Surrogate-model predictions

polar orthorhombic HfO₂ (Pca2₁, No. 29), Sr–Mn complex (Sr_Hf–Mnᵢ)
functional: ML-predicted HSE06
remark: shallow levels aren't counted
(3+/2+) CTL above the VBM: 1.11 eV

hexagonal La₂O₃, Hf–Na complex (Hf_La–Naᵢ)
functional: ML-estimated HSE06
remark: shallow levels aren't counted
(2+/0) CTL above the VBM: 4.78 eV

monoclinic ZrO2 (P21/c), C on O's site next to In on Zr's site
functional: ML-estimated HSE06
remark: shallow levels aren't counted
(3+/2+) CTL above the VBM: 2.98 eV

hexagonal GaN, Li–vacancy complex (Li_Ga–Va_Ga)
functional: ML-HSE06
remark: shallow levels aren't counted
(3−/4−) CTL above the VBM: 2.61 eV